# Neural-network predictions for known or invented materials (not first-principles results)

La3Ga3Ge2Rh2 in #12
functional: ML-r2SCAN
minimum Drude plasma frequency over polarization directions: 2.3 eV

RuPd6Cr in #225
functional: ML-r2SCAN
minimum Drude plasma frequency over polarization directions: 4.4 eV

Cu4AgPdCa2 in #140
functional: ML-r2SCAN
minimum Drude plasma frequency over polarization directions: 4.3 eV

Ca2Ni4ZnGa3 in P-4m2
functional: ML-r2SCAN
minimum Drude plasma frequency over polarization directions: 4.0 eV

La2SbAsRh2 in I4
functional: ML-r2SCAN+rVV10
minimum Drude plasma frequency over polarization directions: 2.2 eV

CuAs2Te2 in #166
functional: ML-r2SCAN
minimum Drude plasma frequency over polarization directions: 5.6 eV

Mg5ScIn2Cu14 in Immm
functional: ML-r2SCAN
minimum Drude plasma frequency over polarization directions: 4.7 eV

Al5AuCa6 in #65
functional: ML-r2SCAN
minimum Drude plasma frequency over polarization directions: 4.5 eV

ZrRh2MgSc4 in #166
functional: ML-r2SCAN
minimum Drude plasma frequency over polarization directions: 2.5 eV

WRuIr2 in Ama2
functional: ML-r2SCAN
minimum Drude plasma frequency over polarization directions: 4.6 eV

Au16Cu2Ga14Cr7Hf in #46
functional: ML-r2SCAN
minimum Drude plasma frequency over polarization directions: 2.2 eV

Y9Zn5Pt4 in Cmmm
functional: ML-r2SCAN
minimum Drude plasma frequency over polarization directions: 2.4 eV

CuPd2Fe in #99
functional: ML-r2SCAN
minimum Drude plasma frequency over polarization directions: 5.7 eV

CoGeMoSe6 in #186
functional: ML-r2SCAN+rVV10
minimum Drude plasma frequency over polarization directions: 0.9 eV

AlTi3Cu4Sr2 in #115
functional: ML-r2SCAN
minimum Drude plasma frequency over polarization directions: 1.5 eV

AuNdAs2 in #62
functional: ML-r2SCAN
minimum Drude plasma frequency over polarization directions: 0.8 eV

BiZnNaSb in #139
functional: ML-r2SCAN
minimum Drude plasma frequency over polarization directions: 1.7 eV

Ru6Ga3InZnSc12 in #35
functional: ML-r2SCAN
minimum Drude plasma frequency over polarization directions: 2.7 eV

Ir3Ge2P2 in #14
functional: ML-r2SCAN
minimum Drude plasma frequency over polarization directions: 2.4 eV

InZn2Ti3Sc3 in #139
functional: ML-r2SCAN
minimum Drude plasma frequency over polarization directions: 1.5 eV

Sn6AsP2Te3 in C2/m
functional: ML-r2SCAN+rVV10
minimum Drude plasma frequency over polarization directions: 4.9 eV

AlTi4SrN2 in #187
functional: ML-r2SCAN
minimum Drude plasma frequency over polarization directions: 1.5 eV

Sn6Pt5Ag in #12
functional: ML-r2SCAN
minimum Drude plasma frequency over polarization directions: 4.8 eV

SnAuCuSc2 in #123
functional: ML-r2SCAN
minimum Drude plasma frequency over polarization directions: 3.5 eV

Al2PtGa3Y3 in #189
functional: ML-r2SCAN
minimum Drude plasma frequency over polarization directions: 2.7 eV

Cu9Ni3La2P7 in #174
functional: ML-r2SCAN
minimum Drude plasma frequency over polarization directions: 1.5 eV

CuNiLaSi2 in #129
functional: ML-r2SCAN
minimum Drude plasma frequency over polarization directions: 3.7 eV

Sr2NiAgN in P4/mmm
functional: ML-r2SCAN
minimum Drude plasma frequency over polarization directions: 2.8 eV

ScSn2Y6Se3 in #12
functional: ML-r2SCAN+rVV10
minimum Drude plasma frequency over polarization directions: 2.3 eV

In2Cu2Hf in #164
functional: ML-r2SCAN
minimum Drude plasma frequency over polarization directions: 3.5 eV

Cu4Zn5Al2 in #10
functional: ML-r2SCAN
minimum Drude plasma frequency over polarization directions: 5.6 eV

MgRh5Si in P4/mmm
functional: ML-r2SCAN
minimum Drude plasma frequency over polarization directions: 4.6 eV